Surrogate-model predictions

At the surrogate HSE06 level, As on O's site next to Y on Hf's site in monoclinic HfO2 [P21/c] shows a pair binding energy (energy released on pairing) for Fermi level in the middle of the gap of -0.21 eV.